Cu7CoW8O32 (P1) by ML-HSE -> estimated band gap 2.77 eV